Estimated by a model fitted to DFT

- Cd(10-10) [P6_3/mmc]/CaTi2O4(001) [Cmcm] stack: ML-estimated r2SCAN+rVV10 ideal work of separation 1.2 J/m^2
- C(100) [Fd-3m]/InBO3(10-14) [R-3c] stack: ML-estimated r2SCAN+rVV10 ideal work of separation 1.9 J/m^2